YPd3Hf [Imma] was studied in ML-r²SCAN, where its lowest plasma frequency equals 2.9 eV.
BaZn$_8$Pd$_6$ [P2/c, monoclinic] was studied in ML-r²SCAN, where its lowest plasma frequency equals 3.4 eV.
Y$_4$BiSeS$_2$ [P2/m, monoclinic] was studied in ML-r²SCAN+rVV10, where its lowest plasma frequency equals 2.5 eV.
Within ML-r²SCAN, Mg$_3$ZnPd$_2$Ga$_3$ [P$\bar{6}$2m, hexagonal] is found to have a lowest plasma frequency of 5.2 eV.
Within ML-r²SCAN, YIr$_2$P$_2$ [I4/mmm, tetragonal] is found to have a lowest plasma frequency of 3.3 eV.
Nb2Mn3Fe [C2] was studied in ML-r²SCAN, where its lowest plasma frequency equals 1.4 eV.
Within ML-r²SCAN, La4Ti6In4Ga8Pt4Au [Amm2] is found to have a lowest plasma frequency of 1.0 eV.
Within ML-r²SCAN, IrPd5Ag2 [I4/mmm] is found to have a lowest plasma frequency of 3.8 eV.
Zn$_2$Cu$_6$Pd$_3$Pt$_5$ [P4/mmm, tetragonal] was studied in ML-r²SCAN, where its lowest plasma frequency equals 4.6 eV.
Within ML-r²SCAN, TbZn$_2$ [P6/mmm, hexagonal] is found to have a lowest plasma frequency of 4.8 eV.
Within ML-r²SCAN, La$_2$PdPtAu [P2$_1$/m, monoclinic] is found to have a lowest plasma frequency of 2.6 eV.
Within ML-r²SCAN, Mo3GaB2 [P63/mmc] is found to have a lowest plasma frequency of 3.3 eV.
Th$_2$CTe [R$\bar{3}$m, rhombohedral] was studied in ML-r²SCAN, where its lowest plasma frequency equals 2.0 eV.
Sc2Hf3N4 [C2/m] was studied in ML-r²SCAN, where its lowest plasma frequency equals 3.1 eV.
Ca$_2$Pt$_2$Bi [P4/mbm, tetragonal] was studied in ML-r²SCAN+rVV10, where its lowest plasma frequency equals 3.8 eV.
ScMnTiNi [Pmmm, orthorhombic] was studied in ML-r²SCAN, where its lowest plasma frequency equals 3.6 eV.